{"compound": "HgBe3Se4", "space_group": "R3m", "method": "ML-r²SCAN", "mean lattice thermal conductivity with one isotope of each element at 300 K by the Boltzmann equation in r2SCAN [W/(m K)]": 7}
{"compound": "LiLa2SbO6", "space_group": "P21/c, no. 14", "system": "at 300 kelvin", "method": "ML-r²SCAN", "isotopically pure lattice thermal conductivity [W/(m K)]": 2.6}
{"compound": "Li3AlAs2", "space_group": "Ibam, no. 72", "system": "temperature: 300", "method": "ML-r2SCAN+rVV10", "mean lattice thermal conductivity with one isotope of each element at 300 K by the Boltzmann equation in r2SCAN [W/(m K)]": 3.0}
{"compound": "Ti3AgPo3IrO14", "space_group": "P-1, no. 2", "system": "at 300 kelvin", "method": "ML-r2SCAN+U", "isotopically pure lattice thermal conductivity [W/(m K)]": 1.9}
{"compound": "ordered Ba0.5Ca0.5O", "space_group": "Ima2, no. 46", "method": "ML-r²SCAN", "mean lattice thermal conductivity with one isotope of each element at 300 K by the Boltzmann equation in r2SCAN [W/(m K)]": 4}
{"compound": "GaTiTaO6", "space_group": "P42nm, no. 102", "method": "ML-r²SCAN", "mean lattice thermal conductivity with one isotope of each element at 300 K by the Boltzmann equation in r2SCAN [W/(m K)]": 6}
{"compound": "CuZnSiO4", "space_group": "Imma, no. 74", "system": "at 300 kelvin", "method": "ML-r²SCAN", "isotopically pure lattice thermal conductivity [W/(m K)]": 14}
{"compound": "SrMg(PuO3)2", "space_group": "P21/c", "system": "temperature: 300", "method": "ML-r²SCAN", "mean lattice thermal conductivity with one isotope of each element at 300 K by the Boltzmann equation in r2SCAN [W/(m K)]": 4}